Approximate values from a learned model for known or invented materials (not first-principles results)

With ML-HSE06 with spin–orbit coupling, we obtain for the Ga0.875In0.125As–Al0.8125Ga0.1875As0.625Sb0.375 heterointerface, (110) orientation, at the in-plane lattice constant of GaAs (remark: this method failed a lab check) a barrier height for electrons going from In0.125Ga0.875As to Al0.8125Ga0.1875As0.625Sb0.375 of 0.1 eV.

Calculations on the Al0.25In0.75P–In0.25Al0.75As0.8125P0.1875 heterointerface, (001) orientation, at the in-plane lattice constant of GaAs with ML-HSE06 with spin–orbit coupling (remark: this method failed a lab check) yield a barrier height for electrons going from In0.75Al0.25P to In0.25Al0.75As0.8125P0.1875 of 0.0 eV.

Calculations on the Al0.4375In0.5625As–Ga0.8125In0.1875Sb heterointerface, (110) orientation, at the in-plane lattice constant of ZnTe with ML-HSE06 with spin–orbit coupling (remark: this method failed a lab check) yield a barrier height for electrons going from In0.5625Al0.4375As to In0.1875Ga0.8125Sb of 0.5 eV.

Calculations on the Al0.875In0.125N–Ga0.875In0.125N heterointerface, (0001) orientation, at the in-plane lattice constant of HgO with ML-HSE06 with spin–orbit coupling (remark: this method failed a lab check) yield a barrier height for electrons going from In0.125Al0.875N to In0.125Ga0.875N of -0.9 eV.